Estimates for ideal, clean interfaces

At the surrogate r²SCAN+rVV10 level, tetragonal CdGeAs2(110) with a tetragonal MnF2(100) overlayer shows a work of separation of 0.42 J m⁻².
At the surrogate r²SCAN+rVV10 level, a film of Ca(111) on HfO2(−111) (baddeleyite structure) (remark: this method failed a lab check: a work of adhesion's change between two substrates) shows a work of separation of 1.31 J m⁻².
At the surrogate r²SCAN+rVV10 level, trigonal Ag2F(10-10) with a rhombohedral MoB2(10-14) overlayer shows a work of separation of 1.93 J m⁻².
At the surrogate r²SCAN+rVV10 level, hexagonal FeSn(0001) with a γ′-Cu3Al(100) overlayer shows a work of separation of 3.39 J m⁻².